Surrogate-model predictions

crystal	symmetry	case	functional	result
indium(III) phosphide (InP)	-	pair made of a sodium-on-indium substitution and a beryllium-on-indium substitution	surrogate HSE06 hybrid DFT	binding energy ((Be$_\text{In}$–Na$_\text{In}$)$^{-1}$ formed from Be$_\text{In}^{-1}$ + Na$_\text{In}^{0}$, positive if bound) 0.44 eV
cubic scandium(III) oxide	-	pair made of a phosphorus-on-scandium substitution and a niobium-on-scandium substitution	surrogate HSE06 hybrid DFT	binding energy (Fermi energy at the conduction band edge, positive if bound) 0.84 eV
aluminium nitride (AlN)	-	pair made of beryllium in an interstitial position and a vacancy on the aluminum sublattice	estimated HSE06 hybrid DFT	binding energy ((V$_\text{Al}$–Be$_\text{i}$)$^{+2}$ formed from V$_\text{Al}^{0}$ + Be$_\text{i}^{+2}$, positive if bound) 2.14 eV
quartz (silicon dioxide)	P3$_{2}$21	pair made of fluorine in an interstitial position and a silver-on-silicon substitution	ML-estimated HSE06 hybrid DFT	binding energy (Fermi energy at the valence band edge, positive if bound) 0.82 eV
cubic yttrium(III) oxide	-	pair made of manganese in an interstitial position and copper in an interstitial position	surrogate HSE06 hybrid DFT	binding energy ((Cu$_\text{i}$–Mn$_\text{i}$)$^{+5}$ formed from Cu$_\text{i}^{+2}$ + Mn$_\text{i}^{+3}$, positive if bound) -1.28 eV
hafnium zirconate (HfZrO$_{4}$)	Pc	pair made of a phosphorus-on-zirconium substitution and a manganese-on-zirconium substitution, an ordered alloy	ML-predicted HSE06 hybrid DFT	binding energy ((Mn$_\text{Zr}$–P$_\text{Zr}$)$^{-1}$ formed from Mn$_\text{Zr}^{-2}$ + P$_\text{Zr}^{+1}$, positive if bound) 0.68 eV
monoclinic zirconium oxide	-	pair made of copper in an interstitial position and a phosphorus-on-zirconium substitution	surrogate HSE06 hybrid DFT	binding energy (Fermi level at the host's own trapped hole's level, positive if bound) 0.35 eV
elemental silicon (Si)	-	pair made of iron in an interstitial position and a substitutional arsenic atom	ML-HSE06 hybrid DFT	binding energy ((As$_\text{Si}$–Fe$_\text{i}$)$^{+2}$ formed from As$_\text{Si}^{+1}$ + Fe$_\text{i}^{+1}$, positive if bound) -0.45 eV
gallium(III) nitride (GaN)	-	pair made of an oxygen-on-nitrogen substitution and a nitrogen-on-gallium antisite	ML-HSE06 hybrid DFT	binding energy (neutral defects, positive if bound) 2.42 eV
anatase titania	I4$_{1}$/amd	pair made of a sulfur-on-oxygen substitution and a niobium-on-titanium substitution	surrogate HSE06 hybrid DFT	binding energy ((Nb$_\text{Ti}$–S$_\text{O}$)$^{+7}$ formed from Nb$_\text{Ti}^{+1}$ + S$_\text{O}^{+6}$, positive if bound) -0.55 eV
aluminium arsenide (AlAs)	-	pair made of a vacancy on the aluminum sublattice and a titanium-on-aluminum substitution	ML-estimated HSE06 hybrid DFT	binding energy ((Ti$_\text{Al}$–V$_\text{Al}$)$^{+1}$ formed from Ti$_\text{Al}^{+1}$ + V$_\text{Al}^{0}$, positive if bound) 0.26 eV
HfO2	Pca21	interstitial Li next to interstitial O	ML-predicted HSE06 hybrid DFT	binding energy ((Li$_\text{i}$–O$_\text{i}$)$^{+1}$ formed from Li$_\text{i}^{+1}$ + O$_\text{i}^{0}$, positive if bound) 0.17 eV
sapphire (aluminium oxide)	-	pair made of nitrogen in an interstitial position and a gallium-on-aluminum substitution	ML-predicted HSE06 hybrid DFT	binding energy ((Ga$_\text{Al}$–N$_\text{i}$)$^{-1}$ formed from Ga$_\text{Al}^{0}$ + N$_\text{i}^{-1}$, positive if bound) 0.12 eV
gallium(III) antimonide (GaSb)	-	pair made of nitrogen in an interstitial position and a gallium-on-antimony antisite	estimated HSE06 hybrid DFT	binding energy ((Ga$_\text{Sb}$–N$_\text{i}$)$^{-1}$ formed from Ga$_\text{Sb}^{-2}$ + N$_\text{i}^{+1}$, positive if bound) 1.23 eV
β-carborundum	-	pair made of manganese in an interstitial position and a phosphorus-on-silicon substitution	ML-predicted HSE06 hybrid DFT	binding energy ((P$_\text{Si}$–Mn$_\text{i}$)$^{+1}$ formed from P$_\text{Si}^{+1}$ + Mn$_\text{i}^{0}$, positive if bound) 0.22 eV
cubic diamond (carbon)	-	pair made of a substitutional oxygen atom and a substitutional gold atom	ML-predicted HSE06 hybrid DFT	binding energy ((Au$_\text{C}$–O$_\text{C}$)$^{-1}$ formed from Au$_\text{C}^{-1}$ + O$_\text{C}^{0}$, positive if bound) 5.06 eV
indium gallium zinc oxide (InGaZnO$_{4}$)	P2/m	pair made of a strontium-on-gallium substitution and a rhenium-on-indium substitution, an ordered alloy	ML-predicted HSE06 hybrid DFT	binding energy ((Re$_\text{In}$–Sr$_\text{Ga}$)$^{+3}$ formed from Re$_\text{In}^{+4}$ + Sr$_\text{Ga}^{-1}$, positive if bound) 1.14 eV
2H-WSe2	P63/mmc	Nb on W's site next to interstitial K	ML-predicted HSE06 hybrid DFT	binding energy (neutral defects, positive if bound) 1.84 eV
cubic indium sesquioxide	-	pair made of lithium in an interstitial position and a vacancy on the indium sublattice	ML-estimated HSE06 hybrid DFT	binding energy (neutral defects, positive if bound) 1.89 eV
gallium(III) arsenide (GaAs)	-	pair made of a zinc-on-gallium substitution and a titanium-on-gallium substitution	estimated HSE06 hybrid DFT	binding energy ((Ti$_\text{Ga}$–Zn$_\text{Ga}$)$^{0}$ formed from Ti$_\text{Ga}^{+1}$ + Zn$_\text{Ga}^{-1}$, positive if bound) 0.33 eV
zircon-type hafnium orthosilicate	-	pair made of nitrogen in an interstitial position and hydrogen in an interstitial position	ML-predicted HSE06 hybrid DFT	binding energy ((H$_\text{i}$–N$_\text{i}$)$^{+4}$ formed from H$_\text{i}^{+1}$ + N$_\text{i}^{+3}$, positive if bound) -0.82 eV
zinc-blende SiGe	F-43m	B on Ge's site next to interstitial Mn, an ordered alloy	surrogate HSE06 hybrid DFT	binding energy ((B$_\text{Ge}$–Mn$_\text{i}$)$^{+1}$ formed from B$_\text{Ge}^{-1}$ + Mn$_\text{i}^{+2}$, positive if bound) 0.85 eV
zinc(II) oxide (ZnO)	-	pair made of a tantalum-on-zinc substitution and a magnesium-on-zinc substitution	ML-predicted HSE06 hybrid DFT	binding energy (Fermi energy at the valence band edge, positive if bound) 0 eV
cadmium(II) telluride (CdTe)	-	pair made of an oxygen-on-tellurium substitution and a lanthanum-on-cadmium substitution	estimated HSE06 hybrid DFT	binding energy ((La$_\text{Cd}$–O$_\text{Te}$)$^{+1}$ formed from La$_\text{Cd}^{+1}$ + O$_\text{Te}^{0}$, positive if bound) 0.45 eV